Estimated by a model fitted to DFT

Calculations on a cubic TbZn(100)/orthorhombic ZrSi2(021) stack with ML-estimated r²SCAN+rVV10 yield an ideal work of separation of 2.87 J/m^2.

With ML-estimated r²SCAN+rVV10, we obtain for P63/mmc AuSn(10-11) on I4/mcm V5Si3(110) an ideal work of separation of 2.84 J/m^2.

Calculations on a hexagonal Yb3Si5(10-11)/hexagonal CdSe(11-20) stack with ML-estimated r²SCAN+rVV10 (remark: this method failed a lab check: work of separation) yield an ideal work of separation of 1.21 J/m^2.

With ML-estimated r²SCAN+rVV10, we obtain for a rhombohedral CaCN2(01-12)/cubic CaTe(100) stack an ideal work of separation of 0.41 J/m^2.

Calculations on a monoclinic CuAl(11-2)/monoclinic MoTe2(001) stack with ML-estimated r²SCAN+rVV10 yield an ideal work of separation of 0.81 J/m^2.

With ML-estimated r²SCAN+rVV10, we obtain for a cubic CoSi2(110)/cubic Cu3VS4(110) stack (remark: this method failed a lab check: work of separation) an ideal work of separation of 1.34 J/m^2.

With ML-estimated r²SCAN+rVV10, we obtain for a hexagonal Lu(10-11)/cubic Li3Sb(111) stack (remark: this method failed a lab check: work of separation) an ideal work of separation of 1.26 J/m^2.

With ML-estimated r²SCAN+rVV10, we obtain for Pm-3m Ti3AlC(110) on P3121 GeO2(10-11) (remark: this method failed a lab check: work of separation) an ideal work of separation of 3.93 J/m^2.

With ML-estimated r²SCAN+rVV10, we obtain for Pb(111) on Sr2TiO4(001) (K2NiF4 structure) (remark: this method failed a lab check: a work of adhesion's change between two substrates) an ideal work of separation of 0.54 J/m^2.

With ML-estimated r²SCAN+rVV10, we obtain for Pa-3 PtP2(110) on Pnma CaSnO3(001) an ideal work of separation of 1.69 J/m^2.

With ML-estimated r²SCAN+rVV10, we obtain for an orthorhombic Y4C5(100)/orthorhombic V2MoO8(010) stack (remark: this method failed a lab check: work of separation) an ideal work of separation of 3.7 J/m^2.

With ML-estimated r²SCAN+rVV10, we obtain for a cubic ZrN(100)/cubic HoRh(110) stack an ideal work of separation of 2.34 J/m^2.

Calculations on P-3m1 Cs2PtC2(10-10) on F-43m AlAs(110) with ML-estimated r²SCAN+rVV10 yield an ideal work of separation of 0.35 J/m^2.

With ML-estimated r²SCAN+rVV10, we obtain for a cubic ZrRu(100)/orthorhombic TiB(101) stack an ideal work of separation of 5.17 J/m^2.

Calculations on a tetragonal CuAlS2(110)/cubic HfPdSn(100) stack with ML-estimated r²SCAN+rVV10 yield an ideal work of separation of 1.35 J/m^2.

Calculations on R-3m PtTe(0001) on Fm-3m Pt(111) with ML-estimated r²SCAN+rVV10 yield an ideal work of separation of 1.99 J/m^2.

Calculations on a cubic ThN(111)/cubic YPt3(111) stack with ML-estimated r²SCAN+rVV10 yield an ideal work of separation of 3.97 J/m^2.

Calculations on Pm-3n V3Sn(100) on Pnna GeAsSe(001) with ML-estimated r²SCAN+rVV10 (remark: this method failed a lab check: work of separation) yield an ideal work of separation of 1.96 J/m^2.

With ML-estimated r²SCAN+rVV10, we obtain for I41md NbP(101) on Fm-3m Th(111) an ideal work of separation of 3.5 J/m^2.

With ML-estimated r²SCAN+rVV10, we obtain for R-3m RbYS2(10-14) on R-3m RbNdS2(10-14) an ideal work of separation of 0.97 J/m^2.

Calculations on I41/amd HfSiO4(110) on I4/mmm Rb2HgO2(001) with ML-estimated r²SCAN+rVV10 yield an ideal work of separation of 0.29 J/m^2.

With ML-estimated r²SCAN+rVV10, we obtain for a cubic NbN(100)/cubic CoGa(110) stack an ideal work of separation of 2.32 J/m^2.

Calculations on a monoclinic ZrTe3(10-1)/cubic Rb2PtCl6(110) stack with ML-estimated r²SCAN+rVV10 (remark: this method failed a lab check: work of separation) yield an ideal work of separation of 0.22 J/m^2.

Calculations on a cubic LaSb(100)/cubic Ge(100) stack with ML-estimated r²SCAN+rVV10 (remark: this method failed a lab check: work of separation) yield an ideal work of separation of 1.14 J/m^2.